Estimates for ideal, clean interfaces

We ran ML-estimated r2SCAN+rVV10 on P63/mmc Er(10-10) on P6/mmm YSi2(10-11) and found that its work of separation is 2.6 J/m². When Cmcm ScGe (010) deposited on F-43m CdS (110) is calculated with ML-estimated r2SCAN+rVV10 (remark: this method failed a lab check: work of separation), the work of separation is 1.3 J/m². We ran ML-estimated r2SCAN+rVV10 on P6222 NbGe2 (10-10) deposited on F-43m ZnSe (110) (remark: this method failed a lab check: work of separation) and found that its work of separation is 1.1 J/m². We ran ML-estimated r2SCAN+rVV10 on Pm-3m Sc3InN (110) deposited on Pnma Ir2Si (001) and found that its work of separation is 3.7 J/m². We ran ML-estimated r2SCAN+rVV10 on P-6m2 WC (10-10) deposited on Pm-3m ZrRu (110) and found that its work of separation is 4.9 J/m². When P6/mmm HfB2(0001) on Fm-3m ThO2(110) is calculated with ML-estimated r2SCAN+rVV10 (remark: this method failed a lab check: work of separation), the work of separation is 1.4 J/m². When Fm-3m TiN (100) deposited on Pm-3m FeNi3 (111) is calculated with ML-estimated r2SCAN+rVV10, the work of separation is 2.4 J/m². We ran ML-estimated r2SCAN+rVV10 on I41/a SrZnF4 (112) deposited on I41/a SrWO4 (112) and found that its work of separation is 1.2 J/m².